Rough figures, taken from calculations and perturbed at random

anatase TiO2, diffusing Sb interstitials, q = +5 by approximate r2SCAN (remark: In r2SCAN a form with the displaced host atom further from the guest, or the host further rearranged, lies up to 0.4 eV below the lowest compact form) → migration energy (in all three dimensions) 2.15 eV
diamond cubic Si, complex of an interstitial Na atom and Pt occupying one Si site at nearest-neighbour separation by approximate HSE06 → ε(+1/0) referenced to the valence band edge 0.66 eV